glassy 41Al$_{2}$O$_{3}$-31La$_{2}$O$_{3}$-28Ta$_{2}$O$_{5}$ (mol%) / ML-r2SCAN (remark: a learned potential made the glass) / estimated E<sub>gap</sub> (incl. tail states): 4.13 eV
AlP/Hg<sub>0.3125</sub>Cd<sub>0.6875</sub>S<sub>0.375</sub>Se<sub>0.625</sub> heterojunction on a (001) InAs substrate / ML-HSE06 + spin-orbit coupling (remark: this method failed a lab check) / conduction band discontinuity ΔE<sub>c</sub> (positive if higher in Hg<sub>0.3125</sub>Cd<sub>0.6875</sub>S<sub>0.375</sub>Se<sub>0.625</sub>): -0.63 eV
amorphous Ta63Nb17Zr13Li7 oxide / ML-r2SCAN+rVV10 (remark: a learned potential made the glass) / E<sub>form</sub>: -3.05 eV/atom
Zr(0001)/polar orthorhombic hafnia-type ZrO<sub>2</sub>(110) / ML-r2SCAN+rVV10 with HSE06 band edges / electron barrier height: 1.11 eV
ZrIr<sub>2</sub> on CdSe(0001) / ML-r2SCAN with HSE06 band edges (remark: this method failed a lab check) / electron barrier height: -0.53 eV
Fd-3m ZnGa2O4(100) on Pnnm In4Te3(010) / ML-r2SCAN+rVV10 with HSE06 band edges / valence band discontinuity ΔE<sub>v</sub> (positive if higher in ZnGa<sub>2</sub>O<sub>4</sub>): -3.84 eV
PtWSe<sub>3</sub> (platinum tungsten selenide) (P-1) / ML-r2SCAN / intrinsic resistivity at 300 K: 95 μΩ cm
V(110)/Na<sub>2</sub>O(111) / ML-r2SCAN+rVV10 with HSE06 band edges / electron barrier height: 2.32 eV
Al<sub>2</sub>SeTe<sub>2</sub>(201) slab (Cc) / ML-r2SCAN / specific surface energy: 0.38 J m⁻²
AgWSbO<sub>6</sub> (P-31c) / ML-r2SCAN / static k value: 15.8
Fm-3m Pt(110) on F-43m HfPdSn(110) / ML-r2SCAN+rVV10 with HSE06 band edges (remark: this method failed a lab check) / electron barrier height: 0.30 eV
La<sub>4</sub>GeSb<sub>2</sub>Te (P2/m) / ML-r2SCAN+rVV10 / formation energy: -1.49 eV/atom
tetragonal Cs₂KZn₂F₇ (cesium potassium zinc fluoride) (P4bm) / ML-HSE06 / optical permittivity ε<sub>opt</sub>: 2.27
SiSnO4 (P2/c), (11-1) surface / an ML model of the study of adsorption in HSE06+D4 (starting from r2SCAN's structures) / E<sub>ads</sub>(H) from HSE06+D4: -0.78 eV
NbAu2 on BP(001) / ML-r2SCAN with HSE06 band edges (remark: this method failed a lab check) / electron barrier height: 1.12 eV
CaPb<sub>2</sub>P<sub>2</sub> (calcium lead phosphide) (P6<sub>3</sub>/mmc), V<sub>Pb</sub> defect, in the growth environment that most promotes this defect / ML-r2SCAN with HSE06 band edges (remark: further charges may be stable) / midgap formation energy: 0.60 eV
1L-phosphorene in contact with VS<sub>2</sub> / ML-r2SCAN+rVV10 with HSE06 band edges (remark: this method failed a lab check) / electron barrier height: 1.28 eV
WN<sub>2</sub> (tungsten nitride) (Fd-3m), H<sub>i</sub> defect / ML-HSE06 (remark: further charges may be stable) / E(+1/0) - E<sub>VBM</sub>: 1.40 eV
film of Pd<sub>3</sub>Y on amorphous HfO<sub>2</sub> / ML-r2SCAN (remark: a learned potential made the glass; this method failed a lab check) / effective work function: 4.15 eV
La8Mn15S16 (P2/m) / ML-r2SCAN / formation energy: -1.48 eV/atom
amorphous P42La30Al28 oxynitride with 27% N / ML-r2SCAN+rVV10 (remark: a learned potential made the glass) / volumetric mass density: 4.18 g cm⁻³
intermetallic Cr<sub>2</sub>Ag<sub>2</sub>IrRu<sub>3</sub>(0001) slab (P-3m1) / ML-r2SCAN / specific surface energy: 1.00 J m⁻²
intermetallic Hf<sub>3</sub>Sc<sub>2</sub>V(010) slab (Pbcm) / ML-r2SCAN / WF: 3.46 eV
two-layer Sr<sub>2</sub>CoO<sub>2</sub>Cl<sub>2</sub> / ML-r2SCAN+rVV10 (remark: this method failed a lab check) / W<sub>sep</sub>: 0.367 J m⁻²
Y<sub>2</sub>MgSc<sub>2</sub>ZnP<sub>32</sub>(010) slab (Pmm2) / ML-r2SCAN / specific surface energy: 0.61 J m⁻²
Al3Sc(111) on C-ended WC(0001) (tungsten carbide structure) / ML-r2SCAN+rVV10 (remark: this method failed a lab check) / ideal work of separation: 5.41 J m⁻²
Ge<sub>0.84375</sub>Si<sub>0.15625</sub>/Ge<sub>0.125</sub>Si<sub>0.875</sub> heterojunction on a (001) Ge substrate / ML-HSE06 + spin-orbit coupling (remark: this method failed a lab check) / valence band discontinuity ΔE<sub>v</sub> (positive if higher in Si<sub>0.15625</sub>Ge<sub>0.84375</sub>): 0.35 eV
rock-salt MgO(100)/hexagonal InN(11-20) interface, coincidence cell 2 / ML-r2SCAN+rVV10 with HSE06 band edges / valence band discontinuity ΔE<sub>v</sub> (positive if higher in MgO): -1.38 eV
YAu on AlGaN<sub>2</sub>(10-10) / ML-r2SCAN with HSE06 band edges (remark: this method failed a lab check) / electron barrier height: 1.77 eV
Nb3Pt on amorphous Al2O3 with 4.5 O/nm² between them / ML-r2SCAN (remark: a learned potential made the glass; this method failed a lab check) / effective work function: 4.29 eV
amorphous Sb76Y20Ta4 oxide / ML-HSE06 (remark: a learned potential made the glass) / estimated E<sub>gap</sub> (incl. tail states): 3.75 eV
Co(0001)/RuO<sub>2</sub>(100) / ML-r2SCAN+rVV10 (remark: this method failed a lab check) / ideal work of separation: 2.72 J m⁻²